{"formula": "AlRh₂Sc₂Sr₂Zn", "sg": "No. 115", "xc": "ML-r2SCAN meta-GGA", "percentage of solar radiation absorbed by an opaque slab [%]": 42.7}
{"formula": "GaRh₅Sc", "sg": "No. 2", "xc": "ML-r2SCAN meta-GGA", "percentage of solar radiation absorbed by an opaque slab [%]": 33.4}
{"formula": "Ag₇Zn₅", "sg": "No. 182", "xc": "ML-r2SCAN meta-GGA", "percentage of solar radiation absorbed by an opaque slab [%]": 19.3}
{"formula": "Co₃NiY₆", "sg": "No. 31", "xc": "ML-r2SCAN meta-GGA", "percentage of solar radiation absorbed by an opaque slab [%]": 42.3}
{"formula": "Ba₂IrO₆Th", "sg": "No. 225", "xc": "ML-r2SCAN meta-GGA", "percentage of solar radiation absorbed by an opaque slab [%]": 81.2}
{"formula": "Y3Zr3Ti5Ge6P8", "sg": "C222", "xc": "ML-r2SCAN meta-GGA", "percentage of solar radiation absorbed by an opaque slab [%]": 49.0}
{"formula": "Ga₂Mg₃Sr₂", "sg": "No. 12", "xc": "ML-r2SCAN meta-GGA", "percentage of solar radiation absorbed by an opaque slab [%]": 35.8}
{"formula": "Al₂NZn₆", "sg": "No. 225", "xc": "ML-r2SCAN meta-GGA", "percentage of solar radiation absorbed by an opaque slab [%]": 22.2}